In place of calculations or measurements, all entries below give a machine-learned model's estimate of what the named method would yield. Some random noise has been added.

The surrogate r2SCAN data give the relaxed work of separation for Cu(111) bonded to NiGe(011) (MnP structure) with O at 4.2 atoms per nm² in between (remark: not checked against measurements) as about 1.7 J/m².
With the surrogate r2SCAN functional, the segregation energy per atom (most stable interface position minus a position inside the semiconductor) for TaGe2 on Ge(111) with Ga occupying one Ge site at the interface (remark: an idealized interface) works out to -0.2 eV.
For the pair binding strength (energy by which the neutral pair lies below its separate neutral constituents) for Li on the Ge sublattice and Cu at an interstitial site on neighbouring sites in SiGe, the surrogate HSE06 value is 3.6 eV.
The short answer is that the surrogate r2SCAN interfacial dopant segregation energy for the TiSi (FeB type)/Ge(111) interface with Ru at an interstitial site (remark: an idealized interface) is -2.5 eV.
In the case of the first-neighbour pair formed by one Br atom in place of a host N atom and an extra Al atom between lattice sites in cubic BN, the pair stabilization energy (energy saved by combining two neutral defects into a neutral complex) from surrogate HSE06 is 0.0 eV.
The predicted pairing energy (isolated neutral defects minus neutral pair, positive if bound) for a complex of an extra Hf atom between lattice sites and substitutional Co on the Mo site at nearest-neighbour separation in bulk 2H-MoS2, using surrogate HSE06, is about 3.50 eV.
Surrogate r2SCAN+rVV10 puts the work of adhesion (energy per area to part the interface into relaxed surfaces, leaving the impurity where the energy is lower) for In(101) bonded to ScB2(10-11) (aluminium diboride structure) with 7.2 atoms/nm² of C in between (remark: this method has passed no lab check, and failed one on pairs that react) at 1.4 J/m2.
System: a vacancy with three Zn on neighbouring lattice sites in germanium with interstitial Ru attached; functional: surrogate HSE06; neutral-interstitial binding energy: 2.2 eV.
What does surrogate HSE06 give for the total vacancy-dopant binding energy of a complex of one vacancy and one Ga and one Si on adjoining lattice sites in Ge (remark: all defects neutral)? 0.58 eV.
Property: pair dissociation energy (energy needed to split the neutral pair into isolated neutral defects); system: an interstitial Cr atom in the first coordination shell of the Cu interstitial in germanium; surrogate HSE06 value: 0.6 eV.
Q: What is the surrogate HSE06 defect-pair binding energy (all species neutral, positive for attraction) for the Pd_i defect paired with an extra Co atom between lattice sites at nearest-neighbour distance in SiGe, ordered as zinc blende (the real alloy is random)? A: about 1.2 eV.
For the impurity-modified work of separation of the CuZn(110)/rock salt-type ZrN(001) stack with Cl impurities at 4.2e14 cm⁻² between the layers (remark: not checked against measurements), surrogate r2SCAN yields 0.07 J/m2.
Within the surrogate HSE06 approximation, the binding energy (drop in energy from two distant neutral defects to one neutral pair) for La substituting for Ge with the As_Ge substitutional defect as its nearest neighbour in germanium takes the value 1.86 eV.
Estimated relaxed adhesion energy (work per area to split the interface, minimized over which surface keeps the impurity) for an overlayer of CoAl(110) on γ-LiAlO2-type LiAlO2(100) with Mn at 0.17 monolayer coverage at the buried interface (remark: this method failed a lab check: a work of adhesion's change between two substrates) (surrogate r2SCAN+rVV10): 0.7 J/m2.
Question: For substitutional B on the Si site immediately neighbouring the Sr-on-Si substitution in SiGe, what is the defect-pair binding energy (all species neutral, positive for attraction) in surrogate HSE06? Answer: 0.76 eV.
Within surrogate HSE06, the neutral-state binding energy for Mo occupying one W site adjacent to the Sc interstitial in WS2 (P63/mmc) comes to 1.5 eV.
For a system consisting of AlPO4(10-12) (berlinite structure) covered first with 8.1e14 B atoms per square centimetre and then with Pb(111) (remark: not checked against measurements), the surrogate r2SCAN relaxed separation energy per unit area is 0.2 J/m².
